Estimated by a model fitted to DFT

Q: What does ML-predicted r²SCAN+rVV10 give for the fcc Cu(111)/B2 VTc(110) interface?
A: The work of separation is 3.99 J/m².

Q: What does ML-predicted r²SCAN+rVV10 give for Pnnm InS(101) on Fm-3m ZrO2(111)?
A: The work of separation is 0.75 J/m².

Task: estimate the ML-predicted r²SCAN+rVV10 result for Pm-3m FeNi3(110) on Fd-3m YNi2(111).
Answer: work of separation 3.55 J/m²

Q: What does ML-predicted r²SCAN+rVV10 give for the fcc Ni(100)/oP₁₀-CrB₄(101) interface?
A: The work of separation is 4.52 J/m².

Q: What does ML-predicted r²SCAN+rVV10 give for P41212 TeO2(100) on R-3 BaSnF6(01-12)?
A: The work of separation is 0.43 J/m².

Q: What does ML-predicted r²SCAN+rVV10 give for C2/m TaSb2(001) on P3221 SiO2(10-10) (remark: this method failed a lab check: work of separation)?
A: The work of separation is 3 J/m².

Task: estimate the ML-predicted r²SCAN+rVV10 result for P42/n Zr3Si(110) on P-6m2 MoP(0001).
Answer: work of separation 4.89 J/m²

Q: What does ML-predicted r²SCAN+rVV10 give for the cubic CdF₂(110)/fluorite CaF₂(110) interface?
A: The work of separation is 1.67 J/m².

Q: What does ML-predicted r²SCAN+rVV10 give for the K(110)/TiO2-ended cubic perovskite-structured BaTiO₃(001) interface (remark: this method failed a lab check: a work of adhesion's change between two substrates)?
A: The work of separation is 1.3 J/m².

Task: estimate the ML-predicted r²SCAN+rVV10 result for the hexagonal GaN(10-10)/rhombohedral Al₂O₃(11-23) interface.
Answer: work of separation 1.88 J/m²

Task: estimate the ML-predicted r²SCAN+rVV10 result for the cubic Nb₃Sn(110)/hexagonal LiO(11-20) interface (remark: this method failed a lab check: work of separation).
Answer: work of separation 6.82 J/m²

Task: estimate the ML-predicted r²SCAN+rVV10 result for the orthorhombic BaH₂(100)/tetragonal K₂MgH₄(001) interface.
Answer: work of separation 0.47 J/m²